Mn$_{3}$Ge$_{5}$ (space group I4/mmm, #139), $\mathrm{V_{Mn}}^{×}$, μ_Mn at the Mn-rich limit / ML-r2SCAN meta-GGA / defect formation enthalpy ΔH$_{f}$: 0.79 eV
Eu$_{6}$Y$_{6}$TeWO$_{24}$ (space group P4$_{2}$/mnm, #136) / ML-HSE06 hybrid DFT / predicted bandgap energy: 2.67 eV
Li$_{2}$S(111)/MgF$_{2}$(101) interface / ML-r2SCAN+rVV10 with HSE06 band edges / valence band step from MgF$_{2}$ to Li$_{2}$S: 4.95 eV
(0001)-oriented Zr$_{3}$PdC$_{2}$ surface (space group P6$_{3}$/mmc, #194) / ML-r2SCAN meta-GGA / E$_{ads}$(F) from r2SCAN: -3.19 eV
amorphous Zn73Si12Al11Ta4 oxide / ML-r2SCAN+rVV10 (remark: a learned potential made the glass) / modulus of elasticity: 93 GPa
ML GeS/In(001) interface / ML-r2SCAN+rVV10 / unrelaxed work of separation W$_{sep}$: 0.46 J/m2
amorphous Hf$_{0.81}$Al$_{0.19}$O$_{1.48}$N$_{0.28}$ / ML-r2SCAN+rVV10 (remark: a learned potential made the glass) / density ρ: 8.80 g/cm^3
Y8NSe4S3 (space group R-3m) / ML-r2SCAN meta-GGA / formation energy from the elements: -2.10 eV per atom
(100)-oriented ZnBe(SeO$_{4}$)$_{2}$ surface (space group P$\bar{4}$, #81) / ML-r2SCAN+rVV10 / E$_{vac}$ − E$_{VBM}$: 8.80 eV
CsHg2F5 (space group Immm), at 300 K / ML-r2SCAN meta-GGA / lattice contribution to thermal conductivity in the isotopically pure limit: 0.95 W/(m·K)
amorphous Ta$_{2}$O$_{5}$-Al$_{2}$O$_{3}$-MgO (molar ratio 70.9:23.3:5.8) / ML-r2SCAN+rVV10 (remark: a learned potential made the glass) / density ρ: 6.72 g/cm^3
Ni3Te8Pd4Ru2Rh (space group P3m1) / ML-r2SCAN meta-GGA / plasma frequency: 2.86 eV
MgGa$_{3}$GeN$_{5}$ (space group Pmn2$_{1}$, #31) / ML-r2SCAN meta-GGA / clamped-ion permittivity ε$_{∞}$ computed with the r2SCAN functional: 5.15
NaBaPO4 (space group Pnma) / ML-r2SCAN meta-GGA / modulus of rigidity: 32.9 GPa
MgBeSn$_{2}$C$_{3}$ (space group P6$_{3}$/mmc, #194) / ML-HSE06 hybrid DFT / predicted bandgap energy: 1.41 eV
GdSb(100) on top of BiInO$_{3}$(100) / ML-r2SCAN+rVV10 with HSE06 band edges (remark: this method failed a lab check; 4f levels left out) / electron barrier height: 1.28 eV